Read every value below as a machine-learned estimate of what the stated method would give, not as a calculation or measurement. Some random noise has been added.

Based on surrogate r2SCAN, the relaxed separation work (lower of the values for leaving the impurity on the film or on the substrate) for the Sb(0001)/Si-ended W5Si3-type W5Si3(110) boundary decorated with 7.5 Cl atoms per square nanometre (remark: not checked against measurements) is estimated at 0.05 J/m².
With the surrogate r2SCAN+rVV10 functional, the work of separation (relaxed separated slabs minus the joined interface, per unit area, with the impurity on its preferred side) for Pt(001) on Pd2Si(11-21) (Fe2P structure) with 1.9 atoms of C per square nanometre trapped beneath the film (remark: this method has passed no lab check, and failed one on pairs that react) works out to about 3.24 J/m2.
According to surrogate r2SCAN+rVV10, the relaxed separation work (lower of the values for leaving the impurity on the film or on the substrate) for Au(111) on TiN(110) (rock salt structure) with an amount of F equivalent to 0.80 ML trapped beneath the film (remark: this method has passed no lab check, and failed one on pairs that react) equals about 0.28 J/m2.
The surrogate r2SCAN+rVV10 number for the relaxed separation energy per unit area of FeB-type TiSi(110) covered first with 3.6e14 atoms/cm² of C and then with Rh(111) (remark: this method has passed no lab check, and failed one on pairs that react) is 4.1 J/m².
When Pt(001) in contact with PdCoO2(01-12) (delafossite structure) across an interface containing 1.0e15 B atoms per square centimetre (remark: not checked against measurements) is treated with surrogate r2SCAN, the interfacial work of separation is 2.1 J/m².
What does surrogate r2SCAN give for the relaxed work of separation (cost per unit area of detaching the film, with the impurity on the more favourable face) of the Al(111)-on-Zr-ended ZrB2(0001) (aluminium diboride structure) interface carrying 1.2e15 H atoms per square centimetre (remark: not checked against measurements)? 1.5 J/m2.
